formula & space group & system & theory & formation energy of a close antisite pair [eV] \\
\hline
tetragonal Ta20Al3Si2P5 & I41md & Ta and P on each other's sites, charge: 0 & ML-DFT (r2SCAN) & 1.8 \\
orthorhombic AuCrGeSe3 & Cmcm & Ge and Cr on each other's sites, charge: 0 & ML-DFT (r2SCAN) & 1.2 \\
hexagonal intermetallic Zr5AgSn3 & P63/mcm & Ag and Sn on each other's sites, charge: 0 & ML-DFT (r2SCAN) & 1.1 \\
Ce3N4 & P63/m & N and Ce on each other's sites, charge: 0 & ML-DFT (r2SCAN) & 8.6 \\
WMn2P4 & P-6m2 & Mn and W on each other's sites, charge: 0 & ML-DFT (r2SCAN) & 1.5 \\
rhombohedral GeTe & R-3m & Ge and Te on each other's sites, charge: 0 & ML-r2SCAN+rVV10 & 1.4 \\
hexagonal intermetallic LaNiIn & P-62m & In and Ni on each other's sites, charge: 0 & ML-DFT (r2SCAN) & 1.2 \\
orthorhombic intermetallic LaPdCu2 & Cmcm & Cu and Pd on each other's sites, charge: 0 & ML-DFT (r2SCAN) & 0.3 \\